Surrogate-model predictions

Y6WO12(11-20) [R-3] covered by Sn(110) [I41/amd]
functional: surrogate r2SCAN+rVV10
remark: this method failed a lab check: work of separation
work of separation: 0.82 J/m²

Mo3Al2C(100) [P4132] covered by YbSi2(11-20) [P6/mmm]
functional: surrogate r2SCAN+rVV10
work of separation: 2.88 J/m²

Zr3Te(100) [I-4] covered by MoN(10-10) [P63mc]
functional: surrogate r2SCAN+rVV10
work of separation: 3.15 J/m²

Fm-3m LaS(100) on R-3m HgIn(11-20)
functional: surrogate r2SCAN+rVV10
work of separation: 1.29 J/m²

Fm-3m Ag(110) on R-3 Y6WO12(11-20)
functional: surrogate r2SCAN+rVV10
remark: this method failed a lab check: work of separation
work of separation: 0.82 J/m²

C2/m Al2O3(100) on P4/nmm ThOTe(001)
functional: surrogate r2SCAN+rVV10
work of separation: 0.3 J/m²

ZrO2(110) [Fm-3m] covered by CaPtF6(01-12) [R-3]
functional: surrogate r2SCAN+rVV10
work of separation: 0.8 J/m²

F-43m Li2AgSb(100) on F-43m ScPtSb(100)
functional: surrogate r2SCAN+rVV10
work of separation: 1.77 J/m²

AgInO2(01-12) [R-3m] covered by ScPt3(110) [Pm-3m]
functional: surrogate r2SCAN+rVV10
remark: this method failed a lab check: work of separation
work of separation: 1.9 J/m²

BeAl2O4(100) [Pnma] covered by AgScO2(0001) [R-3m]
functional: surrogate r2SCAN+rVV10
work of separation: 1.88 J/m²

SrSnO3(101) [Pnma] covered by ZnSe(100) [F-43m]
functional: surrogate r2SCAN+rVV10
work of separation: 1.13 J/m²

P63mc CuI(11-20) on Fm-3m KI(100)
functional: surrogate r2SCAN+rVV10
work of separation: 0.21 J/m²